Surrogate-model predictions

formula & system & functional & remark & result \\
\hline
h-BN & complex formed by a boron-on-nitrogen antisite and nickel in an interstitial position & ML-predicted HSE06 & shallow levels aren't counted & E$_{CBM}$ - E(0/+) 3.71 eV \\
zinc-blende TeZn & diffusion of the Sr$_{Zn}$-V$_{Zn}$ complex, doubly negative & estimated r2SCAN & - & migration barrier 1.61 eV \\